Estimates, from a fitted model

For each compound: ML-estimated volume per atom [Å³]; ML-estimated Debye temperature θ_D [K]; ML-estimated hardness [GPa]; ML-estimated polycrystalline bulk modulus [gigapascals]
P-421c GeF8C4I4: 22.5 130 1.44 7.6
K$_3$GaTe$_3$ (potassium gallium telluride): 38.2 150 0.93 14.6
BCu6NO10: 11.28 350 4.82 82
Sr$_3$Nb$_2$V$_2$CdO$_{14}$: 13.82 390 5.3 93
Ba4Ir3O12Pr: 14.85 310 7.3 124
Ta$_3$S$_4$ (tantalum sulfide): 18.60 290 7.1 112
Lu$_2$NiO$_4$ (lutetium nickel oxide): 11.80 360 8.7 163
BaCu$_2$C$_8$H$_8$N$_4$F$_6$: 11.35 280 2.50 19.4
CrH$_6$N$_5$O$_2$F$_4$ (#43): 10.11 310 1.41 16.5
P3121 Rb2SrGaF7: 17.15 270 1.89 38.5
Ge$_2$BrF$_3$: 20.1 180 1.33 16.1
Nd-Mg-Ni-Rh compound Nd$_2$Mg$_3$Ni$_9$Rh$_7$: 14.70 330 4.96 146
GaAsO3: 13.34 340 4.78 51
Rb$_3$CuSe$_2$ (rubidium copper selenide) (#213): 37.2 140 0.65 18.5
CrAg0.09Te2H6C2.91O3F3: 13.63 220 2.03 14.0
BaBi2Ge2O8: 15.91 280 4.16 57